compound  space group  method  result
CaRh6Ga4  No. 187  ML-DFT-r2SCAN  plasma frequency 3.5 eV
Ca3Mg9Pd2  No. 71  ML-DFT-r2SCAN  plasma frequency 4.6 eV
La4GaSi2SnAu2  No. 123  ML-DFT-r2SCAN  plasma frequency 2.9 eV
Ba3CuFe2O9  No. 12  ML-r2SCAN+U  plasma frequency 1.7 eV
La6P2Te3Se  No. 12  ML-r2SCAN+rVV10  plasma frequency 2.8 eV
Sn12Pd3PtRh13  No. 166  ML-DFT-r2SCAN  plasma frequency 3.6 eV
Co14Au  P42/mnm  ML-DFT-r2SCAN  plasma frequency 5.6 eV
Sr4Pd3In  No. 25  ML-DFT-r2SCAN  plasma frequency 3.1 eV
Au2InSb  No. 123  ML-DFT-r2SCAN  plasma frequency 8.8 eV
Ca5InPb3  P63/mcm  ML-DFT-r2SCAN  plasma frequency 2.5 eV
YbTa4O8  No. 8  ML-DFT-r2SCAN  plasma frequency 1.2 eV
Ti2Au2CoIrGe2  Amm2  ML-DFT-r2SCAN  plasma frequency 1.9 eV
TiNbB2  No. 63  ML-DFT-r2SCAN  plasma frequency 4.4 eV
Na4Ca2O  No. 164  ML-DFT-r2SCAN  plasma frequency 4.7 eV
CaMg2ScPd8  No. 216  ML-DFT-r2SCAN  plasma frequency 4.1 eV
Sn2Ir3PdGe4  P-4m2  ML-DFT-r2SCAN  plasma frequency 4.2 eV
AcNb2O6  No. 12  ML-r2SCAN, from the Fermi surface  mean plasma frequency 1.8 eV
Ti5Sn2C3  No. 166  ML-DFT-r2SCAN  plasma frequency 4.0 eV
Cr3RhN  Pm-3m  ML-DFT-r2SCAN  plasma frequency 3.4 eV
BaZnSi  No. 187  ML-DFT-r2SCAN  plasma frequency 2.4 eV
Zn5Fe2Bi  I4/mcm  ML-DFT-r2SCAN  plasma frequency 3.3 eV
Cr10Fe12AgAu5  P2/m  ML-DFT-r2SCAN  plasma frequency 2.7 eV
NiPd13Cu18  No. 225  ML-DFT-r2SCAN  plasma frequency 4.9 eV
Ti15Al7Zn7  R-3m  ML-DFT-r2SCAN  plasma frequency 1.6 eV
Ag3Zn3In  No. 107  ML-r2SCAN, from the Fermi surface  mean plasma frequency 7.7 eV
Rh2FeSi  No. 139  ML-DFT-r2SCAN  plasma frequency 5.5 eV
Sr2Ag  No. 123  ML-DFT-r2SCAN  plasma frequency 3.9 eV
Fe6CoPd  Cmmm  ML-DFT-r2SCAN  plasma frequency 5.8 eV
Zr3Co8Ir  R3m  ML-DFT-r2SCAN  plasma frequency 2.3 eV
Y12Mg12Zn8NiPd3  No. 1  ML-DFT-r2SCAN  plasma frequency 2.4 eV
CuSn7Bi28Ru35  No. 164  ML-DFT-r2SCAN  plasma frequency 2.5 eV
Ru2ZrIn  No. 123  ML-DFT-r2SCAN  plasma frequency 4.6 eV